Rough figures, taken from calculations and perturbed at random

monoclinic HfO₂ (P2₁/c), O-site vacancy complexed with Sc incorporated on the Hf sublattice; approximate DFT-HSE06; E_bind for Sc_Hf′ + V_O•• → (Sc_Hf–V_O)• (positive means attraction) 1.21 eV
corundum (Al₂O₃), Si incorporated on the Al sublattice complexed with C incorporated on the Al sublattice; approximate DFT-HSE06; E_bind for C_Al′ + Si_Al• → (C_Al–Si_Al)× (positive means attraction) 0.88 eV
m-ZrO₂, Sc incorporated on the Zr sublattice complexed with C incorporated on the O sublattice; approximate DFT-HSE06; E_bind for C_O′′ + Sc_Zr′ → (C_O–Sc_Zr)′′′ (positive means attraction) -0.53 eV
quartz (SiO₂) (P3₂21), F interstitial complexed with As incorporated on the Si sublattice; approximate DFT-HSE06 (remark: F_i can rearrange into a lower defect); E_bind for As_Si• + Fᵢ′ → (As_Si–Fᵢ)× (positive means attraction) 2.12 eV
4H-SiC, P incorporated on the C sublattice complexed with Cl incorporated on the C sublattice; approximate DFT-HSE06 (remark: Cl_C–P_C(+4) may not be converged); E_bind for Cl_C••• + P_C• → (Cl_C–P_C)•••• (positive means attraction) -1.16 eV
AlN, Ti incorporated on the Al sublattice complexed with C incorporated on the N sublattice; approximate DFT-HSE06 (remark: C_N–Ti_Al(+4) may not be converged; C_N(+5) may not be converged); E_bind for p-type limit, E_F = E_v (positive means attraction) -1.34 eV
diamond cubic Si (Fd-3m), Pt on Si's site next to Se on Si's site; approximate DFT-HSE06; E_bind for Pt_Si× + Se_Si• → (Pt_Si–Se_Si)• (positive means attraction) 1.99 eV
beta-Si₃N₄ (P6₃/m), C incorporated on the Si sublattice complexed with B incorporated on the Si sublattice; approximate DFT-HSE06; E_bind for B_Si× + C_Si• → (B_Si–C_Si)• (positive means attraction) 0.84 eV